These calculated values have been blurred a little, so none is exact

Within approximate HSE06, F on the C site next to a C vacancy in 4H-SiC is found to have an energy released by the reaction F_C(+1) + v_C(-1) → F_C–v_C(0) of 2.08 eV.
Within approximate HSE06, the nearest-neighbour pair of a vacant O site and one Cl atom in place of a host O atom in monoclinic ZrO2 is found to have a binding energy for Cl_O(+1) + v_O(+1) → Cl_O–v_O(+2) of 0.37 eV.
The C_Ga substitutional defect paired with substitutional S on the N site at nearest-neighbour distance in wurtzite GaN was studied in approximate HSE06 (remark: the host may rearrange around C_Ga–S_N(0)), where its neutral complex dissociation energy equals 1.63 eV.
Within approximate HSE06, Hf on In's site next to N on O's site in cubic In2O3 is found to have a fixed-charge binding energy (q = +2) of -0.29 eV.
Ga in place of one Si atom paired with interstitial K in α-quartz SiO2 was studied in approximate HSE06, where its complex binding energy, Ga_Si(0) + K_i(+1) → Ga_Si–K_i(+1) equals 0.45 eV.
The La_Al-La_Al pair in corundum (Al2O3) was studied in approximate HSE06, where its complex binding energy for total charge +1 equals 0.1 eV.
Within approximate HSE06, P in place of one C atom beside a P_C substitution in diamond (remark: P_C–P_C(-1) has rearranged away from the named sites; the host may rearrange around P_C–P_C(-1)) is found to have a binding energy associated with P_C(0) + P_C(0) + e⁻ → P_C–P_C(-1) of 3.57 eV.
Se on Si's site next to interstitial Cl in diamond cubic Si was studied in approximate HSE06, where its binding energy at E_F = the conduction band's bottom equals 1.27 eV.